Compound	Space group	Theory	avg. Im ε_inter for λ from 800 to 2500 nm
Mn5Ga3	P63/mcm	ML-DFT (r2SCAN)	34.3
Ba2Pd3AlSi4	P-4m2	ML-DFT (r2SCAN)	28.7
Zr3Ti2Ni8P6	Immm	ML-DFT (r2SCAN)	31.5
Cs5K4Au	I4/m	ML-DFT (r2SCAN)	7.9